Estimated by a model fitted to DFT

At the estimated r²SCAN+rVV10 level, P-6m2 MoP(10-10) on Fd-3m Bi2Ru2O7(100) shows a work of separation (WoS) of 1.31 J/m².